| Compound | Symmetry | Case | Theory | Remark | Result |
|---|---|---|---|---|---|
| AsSe2 | C2 | bismuth at the selenium position | ML-DD-RSH-CAM | further charges may be stable | donor level (1+/0) above Ev 0.72 eV |
| YHf3N3 | P6/mmm | - | ML-r2SCAN | - | E_form -1.63 eV atom⁻¹ |
| TiZr7 | Immm | (100) surface | ML-r2SCAN | - | electron work function 3.53 eV |
| KTaxNb1−xO3 (x = 0.75)/PbZrO3 heterojunction grown on SrHf0.75Ti0.25O3(001) | - | - | an ML model of a dielectric-dependent hybrid with spin–orbit coupling | this method failed a lab check | conduction-band offset (PbZrO3 minus KTa0.75Nb0.25O3) 0.81 eV |
| film of a-Al0.5Hf0.5O1.5N0.17 on Ge7Sn | - | - | ML-r2SCAN with hybrid band edges | a learned potential made the glass; this method failed a lab check | ΔEc (Al0.5Hf0.5O1.5N0.17 minus Ge7Sn) 2.99 eV |
| W (tungsten) | Pm-3n | Rh as a dilute alloying solute | ML-r2SCAN | - | heat of solution ΔH_sol from the pure element -0.01 eV |
| film of a-Al0.9B0.1O1.5 on GaN | - | - | ML-r2SCAN with hybrid band edges | a learned potential made the glass; this method failed a lab check | ΔEc (Al0.9B0.1O1.5 minus GaN) 2.82 eV |
| amorphous As0.52Sb0.27Te0.21 | - | - | ML-r2SCAN with HSE06's shift | a learned potential made the glass; this method failed a lab check | estimated Tauc bandgap Eg 0.44 eV |